Machine-learning estimates, not calculations

Within ML-r2SCAN+rVV10, tetragonal Ti5Se4(100) grown on cubic GaN(110) (remark: this method failed a lab check: work of separation) is found to have a work of separation of 0.74 J/m².

orthorhombic Ru2Si(010) grown on triclinic HfZrO4(001) [baddeleyite (001)] was studied in ML-r2SCAN+rVV10 (remark: this method failed a lab check: work of separation), where its work of separation equals 1.7 J/m².

Within ML-r2SCAN+rVV10, cubic YSb(100) grown on cubic BaS(100) (remark: this method failed a lab check: work of separation) is found to have a work of separation of 1.04 J/m².

Within ML-r2SCAN+rVV10, monoclinic AlNbO4(001) grown on trigonal ZrS2(0001) is found to have a work of separation of 0.26 J/m².

Within ML-r2SCAN+rVV10, MgTiO3(0001) covered by La(001) (remark: this method failed a lab check: a work of adhesion's change between two substrates) is found to have a work of separation of 1.41 J/m².

P-3m1 PtSe2(0001) on I4/mcm Ta2B(101) was studied in ML-r2SCAN+rVV10, where its work of separation equals 2.21 J/m².

hexagonal WB2(0001) grown on hexagonal LaZn5(0001) was studied in ML-r2SCAN+rVV10, where its work of separation equals 4.09 J/m².

B-terminated MoB2(0001) covered by Pd(001) was studied in ML-r2SCAN+rVV10 (remark: this method has passed no lab check, and failed one on pairs that react), where its work of separation equals 4.14 J/m².

cubic PtAl(111) grown on L21 Co2FeAl(111) was studied in ML-r2SCAN+rVV10, where its work of separation equals 4.73 J/m².

Within ML-r2SCAN+rVV10, C2/m NbAs2(10-1) on I4/mmm La2BiO2(103) is found to have a work of separation of 1 J/m².

Within ML-r2SCAN+rVV10, orthorhombic SrNbO3(010) grown on orthorhombic Bi2SiO5(110) (remark: this method failed a lab check: work of separation) is found to have a work of separation of 1.93 J/m².

fcc Ag(100) grown on rhombohedral CdCN2(01-12) was studied in ML-r2SCAN+rVV10 (remark: this method failed a lab check: work of separation), where its work of separation equals 0.81 J/m².

Within ML-r2SCAN+rVV10, R-3m SrSn2As2(0001) on Pm-3n W(111) is found to have a work of separation of 2.65 J/m².

Pm-3m FeRh(110) on Fm-3m NaCl(100) was studied in ML-r2SCAN+rVV10 (remark: this method failed a lab check: work of separation), where its work of separation equals 0.47 J/m².

Within ML-r2SCAN+rVV10, Pm-3m HoTl(100) on Ibam Ba2ZnBi2(010) (remark: this method failed a lab check: work of separation) is found to have a work of separation of 1.28 J/m².

Within ML-r2SCAN+rVV10, monoclinic HfS3(001) grown on cubic ErNiSb(110) is found to have a work of separation of 1.22 J/m².

hexagonal Pt2Si3(0001) grown on hexagonal Hf5Si3(0001) was studied in ML-r2SCAN+rVV10, where its work of separation equals 3.66 J/m².

Within ML-r2SCAN+rVV10, fcc Cu(100) grown on monoclinic YTaO4(001) (remark: this method failed a lab check: work of separation) is found to have a work of separation of 0.92 J/m².

Within ML-r2SCAN+rVV10, ZrSi(111) covered by Sc(0001) (remark: this method has passed no lab check, and failed one on pairs that react) is found to have a work of separation of 3.03 J/m².

Mo2C(101) covered by Ru(0001) was studied in ML-r2SCAN+rVV10 (remark: this method has passed no lab check, and failed one on pairs that react), where its work of separation equals 4.56 J/m².

Within ML-r2SCAN+rVV10, hexagonal YCu5(10-10) grown on rock-salt KI(100) (remark: this method failed a lab check: work of separation) is found to have a work of separation of 0.48 J/m².

Within ML-r2SCAN+rVV10, cubic Mg3NF3(100) grown on rhombohedral NiCl2(0001) is found to have a work of separation of 0.43 J/m².

Within ML-r2SCAN+rVV10, ilmenite-type CaSnO3(0001) grown on cubic Rb2Se(111) is found to have a work of separation of 1 J/m².

L21 Co2MnAl(110) grown on perovskite YScO3(100) was studied in ML-r2SCAN+rVV10 (remark: this method failed a lab check: work of separation), where its work of separation equals 1.85 J/m².

Within ML-r2SCAN+rVV10, Mn5Si3-type Y5Si3(0001) grown on cubic Rb2O(111) (remark: this method failed a lab check: work of separation) is found to have a work of separation of 1.5 J/m².

orthorhombic Sr2Nb2O7(010) grown on cubic ZnAl2O4(110) was studied in ML-r2SCAN+rVV10, where its work of separation equals 1.2 J/m².

Within ML-r2SCAN+rVV10, fcc Pd(110) grown on cubic Ba2MgWO6(100) (remark: this method failed a lab check: work of separation) is found to have a work of separation of 1.61 J/m².

1T-PdTe2(0001) grown on cubic BaTe(100) was studied in ML-r2SCAN+rVV10 (remark: this method failed a lab check: work of separation), where its work of separation equals 0.49 J/m².

Within ML-r2SCAN+rVV10, Im-3m V(110) on P63/mmc NiAs(10-11) is found to have a work of separation of 4.1 J/m².

Within ML-r2SCAN+rVV10, Fm-3m La(111) on Cmcm HfGe2(001) is found to have a work of separation of 2.53 J/m².

Within ML-r2SCAN+rVV10, tetragonal CdAs2(110) grown on tetragonal SnO2(101) is found to have a work of separation of 0.96 J/m².

bcc Ta(110) grown on hexagonal Nb3Se4(11-20) was studied in ML-r2SCAN+rVV10, where its work of separation equals 2.29 J/m².